compound & space group & case & functional & remark & result \\
\hline
BaZr0.75Ti0.25O3/LaScO3 on BaTiO3(001) & - & - & an ML model of a dielectric-dependent hybrid with spin–orbit coupling & this method failed a lab check & electron barrier from the first layer into the second 2.07 eV \\
Mg(0001) on La-ended La2SiO5(010) (X1 oxyorthosilicate structure) & - & - & ML-r2SCAN+rVV10 with HSE06 band edges & - & electron barrier 1.48 eV \\
triclinic K$_5$HfSb$_3$P$_8$O$_{32}$ & P$\bar{1}$ & - & ML-r2SCAN & - & static dielectric constant 7.9 \\
InAs/In$_{0.8125}$Ga$_{0.1875}$As on In$_{0.8125}$Al$_{0.1875}$As(001) & - & - & ML-HSE06 with spin–orbit coupling & this method failed a lab check & hole barrier from the first layer into the second 0.04 eV \\
AcGe & P4/m & - & ML-PBEsol & - & formation energy -0.70 eV/atom \\
tetragonal SrZr$_2$Pt$_2$ & I4/mmm & - & ML-PBEsol & - & phonon-limited resistivity at 300 K 27.7 μΩ cm \\
Ag2CdSiTe2Se2 & C2 & In on Cd's site & ML-r2SCAN+rVV10 with HSE06 band edges & further charges may be stable & transition level above valence band (+1/0) 1.19 eV \\
rhombohedral K$_2$ZnSnBr$_6$ & R3 & - & ML-HSE06 & - & estimated band gap 3.10 eV \\
Zr–Ni–Fe glass (72 at.% Zr, 18 at.% Ni and 10 at.% Fe) & - & - & ML-r2SCAN & a learned potential made the glass & density 6.95 g/cm³ \\
monoclinic ordered Mg$_{0.5}$Cd$_{0.5}$Te$_{0.25}$Se$_{0.75}$ (22$\bar{1}$) & C2 & - & ML-r2SCAN & - & ionization energy 6.08 eV \\
amorphous In62Ta17Si11Sn10 oxide & - & - & ML-r2SCAN+rVV10 & a learned potential made the glass & formation energy -2.19 eV/atom \\
monoclinic Na$_4$GaAl$_2$Ge$_3$O$_{12}$F (010) & Cc & - & ML-r2SCAN & - & ionization energy 6.05 eV \\
Mo(110) coating on LaScO$_3$(001) & - & - & ML-r2SCAN+rVV10 with HSE06 band edges & - & electron barrier 1.69 eV \\
cubic strontium hafnium oxide (211) & Pm$\bar{3}$m & - & ML-r2SCAN & - & ionization energy 5.58 eV \\
film of tetragonal InGaSb$_2$(100) [zincblende (110)] on rhombohedral SmSI(0001) & - & - & ML-r2SCAN+rVV10 with HSE06 band edges & 4f levels left out & valence offset (film less substrate) 2.23 eV \\
rhombohedral Ir$_7$Pt$_9$NSi$_7$ & R3m & - & ML-r2SCAN & - & shear modulus 83 GPa \\
rhombohedral zinc(II) carbonate & R$\bar{3}$c & - & ML-r2SCAN & - & mean lattice thermal conductivity with one isotope of each element at 300 K by the Boltzmann equation in r2SCAN 5.7 W/(m K) \\
amorphous As41Sb16Te43 & - & - & ML-HSE06 & a learned potential made the glass & estimated gap without tail states 1.30 eV \\
orthorhombic SbInO & Pnma & paired Sb-on-O and O-on-Sb antisites, charge: 0 & ML-r2SCAN+rVV10 & - & energy to exchange two nearby atoms 3.07 eV \\
Pd(110)–ML MoSi$_2$N$_4$ interface & - & - & ML-r2SCAN+rVV10 with HSE06 band edges & this method failed a lab check & electron barrier 0.45 eV \\
cubic ordered Al$_{1.8}$In$_{1.2}$BN$_4$ & P$\bar{4}$3m & V$_{\mathrm{B}}^{0}$, under boron-rich conditions & ML-r2SCAN & - & formation energy 6.25 eV \\
tetragonal tristrontium diphosphide & I$\bar{4}$2d & - & ML-HSE06 & - & estimated band gap 1.79 eV \\
amorphous Ce–Sb–Te (12 at.% Ce, 21 at.% Sb and 67 at.% Te) & - & - & ML-HSE06 & a learned potential made the glass & estimated gap without tail states 1.40 eV \\
triclinic K$_3$SbO & P1 & - & ML-DD-RSH-CAM with spin-orbit coupling & - & estimated band gap 2.26 eV \\